ScRh3/GaP (001) Schottky contact / ML-r2SCAN with HSE06 band edges (remark: this method failed a lab check) / Ec − EF at the interface: 1.02 eV
TiSe/ZnO (10-10) Schottky contact / ML-r2SCAN with HSE06 band edges (remark: this method failed a lab check) / Ec − EF at the interface: -0.24 eV
W5Si3/O-terminated diamond (111) Schottky contact / ML-r2SCAN with HSE06 band edges (remark: this method failed a lab check) / Ec − EF at the interface: 3.02 eV
Ca5Si3 on Ge(111) / ML-r2SCAN with HSE06 band edges (remark: this method failed a lab check) / Ec − EF at the interface: 0.60 eV
ScRh on CdSe(000-1) / ML-r2SCAN with HSE06 band edges (remark: this method failed a lab check) / Ec − EF at the interface: 0.02 eV
Pd2Ge/CdTe (001) Schottky contact / ML-r2SCAN with HSE06 band edges (remark: this method failed a lab check) / Ec − EF at the interface: 0.42 eV
Pd2B/Ge (111) Schottky contact / ML-r2SCAN with HSE06 band edges (remark: this method failed a lab check) / Ec − EF at the interface: 0.63 eV
ZrRu2/AlGaN2 (000-1) Schottky contact / ML-r2SCAN with HSE06 band edges (remark: this method failed a lab check) / Ec − EF at the interface: 1.26 eV
RhSn/Si (110) Schottky contact / ML-r2SCAN with HSE06 band edges (remark: this method failed a lab check) / Ec − EF at the interface: 0.61 eV
Fe5Si3/Ge (111) Schottky contact / ML-r2SCAN with HSE06 band edges (remark: this method failed a lab check) / Ec − EF at the interface: 0.59 eV
CaGe on GaN(10-10) / ML-r2SCAN with HSE06 band edges (remark: this method failed a lab check) / Ec − EF at the interface: 0.86 eV
Zr2Si/α-Ga2O3 (0001) Schottky contact / ML-r2SCAN with HSE06 band edges (remark: this method failed a lab check) / Ec − EF at the interface: 0.01 eV
TiPdGe/6H-SiC (0001) Schottky contact / ML-r2SCAN with HSE06 band edges (remark: this method failed a lab check) / Ec − EF at the interface: 0.81 eV
TiC/Si (110) Schottky contact / ML-r2SCAN with HSE06 band edges (remark: this method failed a lab check) / Ec − EF at the interface: 0.40 eV
Sc2Pt/AlGaN2 (000-1) Schottky contact / ML-r2SCAN with HSE06 band edges (remark: this method failed a lab check) / Ec − EF at the interface: 1.59 eV
Y3Ge5/c-BN (110) Schottky contact / ML-r2SCAN with HSE06 band edges (remark: this method failed a lab check) / Ec − EF at the interface: 2.45 eV
W/AlGaN2 (000-1) Schottky contact / ML-r2SCAN with HSE06 band edges (remark: this method failed a lab check) / Ec − EF at the interface: 1.82 eV
TiSb on c-BN(110) / ML-r2SCAN with HSE06 band edges (remark: this method failed a lab check) / Ec − EF at the interface: 3.02 eV
V3B2/GaAs (001) Schottky contact / ML-r2SCAN with HSE06 band edges (remark: this method failed a lab check) / Ec − EF at the interface: 0.59 eV
Zr/diamond (110) Schottky contact / ML-r2SCAN with HSE06 band edges (remark: this method failed a lab check) / Ec − EF at the interface: 4.37 eV
AuIn2/AlP (001) Schottky contact / ML-r2SCAN with HSE06 band edges (remark: this method failed a lab check) / Ec − EF at the interface: 0.92 eV
Yb3Si5/AlGaN2 (0001) Schottky contact / ML-r2SCAN with HSE06 band edges (remark: this method failed a lab check) / Ec − EF at the interface: 1.48 eV
TiNi/H-terminated diamond (001) Schottky contact / ML-r2SCAN with HSE06 band edges (remark: this method failed a lab check) / Ec − EF at the interface: 4.55 eV
HfNi2Ga/InP (001) Schottky contact / ML-r2SCAN with HSE06 band edges (remark: this method failed a lab check) / Ec − EF at the interface: 0.25 eV